Rough figures, taken from calculations and perturbed at random

Q: What does approximate HSE06 give for the S_C-V_C complex in 4H-SiC in P63mc?
A: The ε(+2/+1) above the valence band maximum is 1.21 eV.